Estimated by a model fitted to DFT

| Crystal | Theory | Remark | Work of separation [J/m²] |
|---|---|---|---|
| P4/mmm FePd(001) deposited on Fm-3m YH$_{2}$(111) | estimated r2SCAN+rVV10 | - | 2.7 |
| Cmcm TaB(010) deposited on R-3m SnSb$_{2}$Te$_{4}$(0001) | estimated r2SCAN+rVV10 | this method failed a lab check: work of separation | 2.9 |
| Fm-3m Au(111) on P4/mbm Nb3Si2(100) | estimated r2SCAN+rVV10 | - | 3.2 |
| Sb(0001)/fluorite-structured CaF$_{2}$(110) stack | estimated r2SCAN+rVV10 | this method failed a lab check: a work of adhesion's change between two substrates | 0.3 |
| Fm-3m NaCl(100) on P43212 ZnP2(001) | estimated r2SCAN+rVV10 | - | 0.3 |
| R-3m KErS$_{2}$(10-14) deposited on P-62m CaP(10-10) | estimated r2SCAN+rVV10 | - | 0.8 |
| P4$_{2}$/m La$_{2}$Pd$_{2}$O$_{5}$(110) deposited on P4$_{2}$/mnm NiF$_{2}$(101) | estimated r2SCAN+rVV10 | - | 1.6 |
| C2/m Hf$_{2}$Te(001) deposited on Fm-3m CaO(100) | estimated r2SCAN+rVV10 | this method failed a lab check: work of separation | 0.6 |